Machine-learning estimates, not calculations

HfSiO4 in I41/amd, Mg_Si-Ti_Si pair by ML-estimated HSE06 (remark: shallow levels aren't counted) => position of the -2/-3 level above the VBM 5.65 eV
4H-SiC, B_Si-Se_C complex by ML-HSE06 (remark: shallow levels aren't counted) => transition level above valence band (0/-1) 3.01 eV
hexagonal La2O3, first-neighbour pair formed by the B-on-La substitution and Ca substituting for La by ML-estimated HSE06 (remark: shallow levels aren't counted) => ε(+2/+1) referenced to the valence band edge 0.59 eV
zinc-blende ZnS, nearest-neighbor pair of interstitial fluorine and substitutional carbon on the zinc sublattice by ML-predicted HSE06 (remark: shallow levels aren't counted) => transition level above valence band (+1/-1) 2.11 eV
wurtzite AlN, single Mn atom replacing Al in the first coordination shell of B on the Al sublattice by ML-estimated HSE06 (remark: shallow levels aren't counted) => thermodynamic charge transition level (0/-1) from the valence band 2.35 eV
anatase TiO2 in I41/amd, Al on Ti's site next to interstitial vanadium (V, which isn't a vacancy) by ML-predicted HSE06 (remark: shallow levels aren't counted) => transition level above valence band (+1/0) 3.3 eV
c-In2O3, Ti at an In site beside substitutional S on the O sublattice by ML-estimated HSE06 (remark: shallow levels aren't counted) => (+5/+3) level measured from the valence band maximum 0.67 eV
c-Si, complex of Mg occupying one Si site and Al occupying one Si site at nearest-neighbour separation by estimated HSE06 (remark: shallow levels aren't counted) => thermodynamic 0/-1 level above the valence band 0.39 eV
beta-Ga2O3 in C2/m, Mg in place of one Ga atom paired with a Ni_i interstitial by estimated HSE06 (remark: shallow levels aren't counted) => +2/+1 charge-state transition energy above the VBM 0.12 eV
wurtzite ZnO, Cu in place of one Zn atom next to Si substituting for O by estimated HSE06 (remark: shallow levels aren't counted) => +4/+3 level relative to the VBM 0.4 eV
HfZrO4 in Pc, La_Hf-O_Zr pair, an ordered alloy by ML-estimated HSE06 (remark: shallow levels aren't counted) => (-5/-6) level measured from the valence band maximum 5.39 eV
zinc-blende GaP, substitutional Cl on the P site adjacent to a single Te atom replacing P by ML-predicted HSE06 (remark: shallow levels aren't counted) => energy of the +3/+2 transition above the valence band top 1.05 eV
monoclinic HfO2, nearest-neighbor pair of an extra, interstitial Fe atom and Te substituting for O by surrogate HSE06 (remark: shallow levels aren't counted) => E(+4/+3) − E_VBM 1.35 eV
2H-MoS2 in P63/mmc, nearest-neighbour configuration of the Nb_Mo substitutional defect and a single Ti atom replacing Mo by ML-estimated HSE06 (remark: shallow levels aren't counted) => thermodynamic -2/-3 level above the valence band 1.14 eV
MgO in Fm-3m, Al_Mg-Mn_i complex by ML-HSE06 (remark: shallow levels aren't counted) => energy of the +5/+4 transition above the valence band top 0.56 eV
low quartz (SiO2), aluminum substituting for silicon paired with an O_i interstitial by ML-HSE06 (remark: shallow levels aren't counted) => transition level above valence band (0/-1) 2.78 eV
germanium, Ga on Ge's site next to Zn on Ge's site by surrogate HSE06 (remark: shallow levels aren't counted) => -1/-2 level, VBM-referenced 0.27 eV
rutile GeO2, O vacancy paired with an extra, interstitial Co atom by ML-HSE06 (remark: shallow levels aren't counted) => transition level above valence band (+2/+1) 2.42 eV
wurtzite GaN in P63mc, interstitial N paired with the Cl_i defect at nearest-neighbour distance by ML-predicted HSE06 (remark: shallow levels aren't counted) => energy of the +1/0 transition above the valence band top 1.92 eV
zinc-blende AlAs in F-43m, interstitial H beside a missing Al atom by ML-predicted HSE06 (remark: shallow levels aren't counted) => transition level above valence band (+1/0) 0.21 eV
orthorhombic Si2N2O, Be_Si-Ta_Si pair by ML-HSE06 (remark: shallow levels aren't counted) => transition level above valence band (+1/0) 0.43 eV
2H-WSe2 in P63/mmc, Sb substituting for W paired with interstitial Mn by ML-estimated HSE06 (remark: shallow levels aren't counted) => transition level above valence band (+1/0) 1.23 eV
β-Si3N4, Si on N's site next to Zn on Si's site by ML-estimated HSE06 (remark: shallow levels aren't counted) => transition level above valence band (+1/0) 2.48 eV
rhombohedral LaAlO3, N occupying one O site in the first coordination shell of substitutional Mo on the La site by estimated HSE06 (remark: shallow levels aren't counted) => position of the +1/0 level above the VBM 2.85 eV
crystalline InGaZnO4, with Ga and Zn ordered in rows, Y_In-Zn_Ga pair by surrogate HSE06 (remark: shallow levels aren't counted) => transition level for 0/-1 relative to the VBM 0.65 eV
diamond, nearest-neighbor pair of interstitial K and Pt substituting for C by estimated HSE06 (remark: shallow levels aren't counted) => thermodynamic charge transition level (0/-1) from the valence band 3.34 eV
monoclinic ZrO2 in P21/c, substitutional B on the Zr sublattice beside B in place of one Zr atom by estimated HSE06 (remark: shallow levels aren't counted) => transition level above valence band (-2/-4) 4.99 eV
ZrSiO4 in I41/amd, Hf occupying one Si site next to the Se-on-O substitution by ML-HSE06 (remark: shallow levels aren't counted) => location of ε(+3/+2) above the valence band edge 0.52 eV
bixbyite Y2O3, complex of a Mn_Y substitution and Ta at an Y site by ML-HSE06 (remark: shallow levels aren't counted) => +3/+2 thermodynamic level (from VBM) 1.23 eV
zinc-blende SiGe, empty Ge lattice site next to a single N atom replacing Ge, an ordered alloy by estimated HSE06 (remark: shallow levels aren't counted) => +1/0 thermodynamic level (from VBM) 0.04 eV
zinc-blende GaAs, Br at an As site paired with a Sn_Ga substitution by ML-predicted HSE06 (remark: shallow levels aren't counted) => +1/-1 level, VBM-referenced 1.32 eV
zinc-blende CdTe in F-43m, interstitial Fe paired with a Na atom at an interstitial site by ML-HSE06 (remark: shallow levels aren't counted) => location of ε(+3/+2) above the valence band edge 0.1 eV